Machine-learning estimates, not calculations

Compound; Functional; Remark; Work of separation W_sep [J/m2]
fcc Th(100)/fcc Pb(111) junction; ML-r2SCAN+rVV10; -; 1.83
Fm-3m TiC(100) on Ima2 Sr2In2O5(100); ML-r2SCAN+rVV10; this method failed a lab check: work of separation; 1.38
cubic CdS(110)/cubic SrS(100) junction; ML-r2SCAN+rVV10; -; 0.45
P-6m2 MoP(10-10) on Cmcm HfSi2(010); ML-r2SCAN+rVV10; -; 3.42
TaN(10-11) (P-6m2)/rhombohedral RbErS2(10-11) junction; ML-r2SCAN+rVV10; this method failed a lab check: work of separation; 1.45
tetragonal CoSn2(110)/cubic NbC(100) junction; ML-r2SCAN+rVV10; -; 1.14
rhombohedral Ni3C(10-14)/cubic FeSi(100) junction; ML-r2SCAN+rVV10; this method failed a lab check: work of separation; 4.19
cubic SrPd2(110)/cubic Mg2Sn(110) junction; ML-r2SCAN+rVV10; this method failed a lab check: work of separation; 2.15